Surrogate-model predictions

surrogate HSE06 predicts that the Ga-on-C substitution and the Cu_i defect on neighbouring sites in C (space group Fd-3m) has a binding energy in the neutral charge state of 4.19 eV.